These calculated values have been blurred a little, so none is exact

We ran approximate HSE06 on S occupying one O site with a single Y atom replacing Hf as its nearest neighbour in monoclinic HfO2 (remark: a level of S_O–Y_Hf may be missing) and found that its binding energy (positive if they attract) (S_O(+4) + Y_Hf(-1) → S_O–Y_Hf(+3)) is 1.29 eV.